compound	space group	system	functional	remark	result
(100) orthorhombic Ba6AlMg2 surface	Pnnm, No. 58	-	ML-DFT (r2SCAN)	-	E_surf 0.38 J/m²
PdSi/BeTe(001) contact	-	-	ML-r²SCAN with HSE06 band edges	this method failed a lab check	ΦBn 1.83 eV
tetragonal Ca7Be7Al7ReW2	P4/nmm, No. 129	-	ML-DFT (r2SCAN)	-	G 34.2 GPa
(112) tetragonal HfAl3 surface	I4/mmm, No. 139	-	ML-DFT (r2SCAN)	-	E_surf 1.64 J/m²
a-As3Fe97	-	-	ML-DFT (r2SCAN)	a learned potential made the glass; the modulus is about 15% above a fully relaxed glass's	Young's modulus 144 GPa
Hf2Au on InAs(001)	-	-	ML-r²SCAN with HSE06 band edges	this method failed a lab check	ΦBn -0.48 eV
film of Fm-3m Rh(111) on Cmc21 Bi2SiO5(110)	-	-	ML-r²SCAN+rVV10	this method failed a lab check	ideal work of separation (W_sep) 1.21 J/m²
cubic Tl2SeCl6	Fm-3m, No. 225	-	ML-r²SCAN+rVV10	-	heat of formation -0.90 eV atom⁻¹
cubic Ba2In3BiSe8	Fm-3m, No. 225	Bi_In + In_Bi antisite pair, charge: 0	ML-r²SCAN+rVV10	-	antisite pair formation energy (nearby sites) 0.34 eV
β-KBiS2	-	S interstitial (S_i), in the growth that favours it most	ML-r²SCAN+rVV10 with HSE06 band edges	further charges may be stable	ΔHf (EF = E_VBM + Eg/2) 1.34 eV
monoclinic Zr4Ta2Ga3C3	C2/c, No. 15	-	ML-DFT (r2SCAN)	-	plasma energy 2.95 eV
triclinic CaNbCl4	P-1, No. 2	Ca vacancy (V_Ca) diffusion, ion charge: 2, path: the easiest	ML-r²SCAN on a learned potential's paths	-	E_mig 0.96 eV